ML estimates for real and hypothetical materials.

Task: estimate the ML-r2SCAN with HSE06 band edges result for RhGe deposited on GaN (10-10) (remark: this method failed a lab check).
Answer: n-SBH 1.09 eV

Task: estimate the ML-r2SCAN with HSE06 band edges result for Y3Ge5 deposited on β-Ga2O3 (-201) (remark: this method failed a lab check).
Answer: n-SBH -0.17 eV

Task: estimate the ML-r2SCAN with HSE06 band edges result for Er3Si5 on ZnO(10-10) (remark: this method failed a lab check; 4f levels left out).
Answer: n-SBH -0.40 eV

Q: What does ML-r2SCAN with HSE06 band edges give for ErPt2 deposited on Si (001) (remark: this method failed a lab check; 4f levels left out)?
A: The n-SBH is 0.50 eV.

Task: estimate the ML-r2SCAN with HSE06 band edges result for Sc5Si3 deposited on 4H-SiC (0001) (remark: this method failed a lab check).
Answer: n-SBH 1.10 eV

Task: estimate the ML-r2SCAN with HSE06 band edges result for PtZn on AlN(000-1) (remark: this method failed a lab check).
Answer: n-SBH 3.38 eV

Q: What does ML-r2SCAN with HSE06 band edges give for ZrPd3 deposited on ZnTe (001) (remark: this method failed a lab check)?
A: The n-SBH is 1.21 eV.

Q: What does ML-r2SCAN with HSE06 band edges give for PdCu deposited on 3C-SiC (001) (remark: this method failed a lab check)?
A: The n-SBH is 0.71 eV.

Task: estimate the ML-r2SCAN with HSE06 band edges result for RhBi2 deposited on Ge (110) (remark: this method failed a lab check).
Answer: n-SBH 0.63 eV

Task: estimate the ML-r2SCAN with HSE06 band edges result for Zr5Si3 deposited on c-BN (110) (remark: this method failed a lab check).
Answer: n-SBH 2.92 eV

Q: What does ML-r2SCAN with HSE06 band edges give for HfSi2 deposited on c-BN (001) (remark: this method failed a lab check)?
A: The n-SBH is 3.22 eV.

Task: estimate the ML-r2SCAN with HSE06 band edges result for CaGe deposited on CdTe (001) (remark: this method failed a lab check).
Answer: n-SBH -0.14 eV

Task: estimate the ML-r2SCAN with HSE06 band edges result for PtZn on AlP(001) (remark: this method failed a lab check).
Answer: n-SBH 0.77 eV

Task: estimate the ML-r2SCAN with HSE06 band edges result for Ir2P deposited on 6H-SiC (000-1) (remark: this method failed a lab check).
Answer: n-SBH 0.91 eV

Task: estimate the ML-r2SCAN with HSE06 band edges result for ScH2 deposited on GaSb (001) (remark: this method failed a lab check).
Answer: n-SBH 0.24 eV

Task: estimate the ML-r2SCAN with HSE06 band edges result for OsB2 deposited on InGaP2 (110) (remark: this method failed a lab check).
Answer: n-SBH 0.69 eV